# Estimates from a network trained on simulations for known or invented materials (not first-principles results)

melt-quenched amorphous gallium aluminum scandium oxynitride (Ga$_{0.56}$Al$_{0.34}$Sc$_{0.1}$O$_{0.947}$N$_{0.368}$) | an ML model of a learned potential | dens. 3.9 g cm⁻³
melt-quenched amorphous silicon yttrium aluminum oxynitride (Si$_{0.69}$Y$_{0.27}$Al$_{0.04}$O$_{1.144}$N$_{0.467}$) | an ML model of a learned potential | dens. 3.4 g cm⁻³
melt-quenched amorphous Ga–Sb–Te (18 at.% Ga, 5 at.% Sb and 77 at.% Te) | an ML model of a learned potential | dens. 5.6 g cm⁻³
amorphous Si80Sr20 oxynitride with 24% N | an ML model of a learned potential | dens. 2.9 g cm⁻³
melt-quenched amorphous silicon aluminum lanthanum oxynitride (Si$_{0.51}$Al$_{0.3}$La$_{0.19}$O$_{1.009}$N$_{0.497}$) | an ML model of a learned potential | dens. 3.7 g cm⁻³
amorphous As26Ga14Sb6S14Se40 | an ML model of a learned potential | dens. 4.4 g cm⁻³
melt-quenched amorphous Si–As–Te–S (5 at.% Si, 38 at.% As, 36 at.% Te and 21 at.% S) | an ML model of a learned potential | dens. 4.4 g cm⁻³
melt-quenched amorphous Ga–Te–Se (7 at.% Ga, 84 at.% Te and 9 at.% Se) | an ML model of a learned potential | dens. 5.6 g cm⁻³
melt-quenched amorphous silicon lanthanum zirconium oxynitride (Si$_{0.69}$La$_{0.21}$Zr$_{0.1}$O$_{1.599}$N$_{0.198}$) | an ML model of a learned potential | dens. 3.6 g cm⁻³
melt-quenched amorphous Si–Sb–Se–S (22 at.% Si, 15 at.% Sb, 48 at.% Se and 15 at.% S) | an ML model of a learned potential | dens. 3.5 g cm⁻³
amorphous As32Ge16Si15Te33Se4 | an ML model of a learned potential | dens. 4.7 g cm⁻³
melt-quenched amorphous Al$_{0.46}$Ge$_{0.32}$Ta$_{0.22}$O$_x$ | an ML model of a learned potential | dens. 4.3 g cm⁻³